Surrogate-model predictions

crystal & case & theory & remark & result \\
\hline
monoclinic HfO2 & vacancy of Hf next to interstitial Co & surrogate HSE06 & shallow levels aren't counted & ε(-3/-4) − E_V 5.2 eV \\
wurtzite GaN & S on interstitial sites [-2] & ML-r2SCAN & - & energy barrier for diffusion (excluding formation) 1.27 eV \\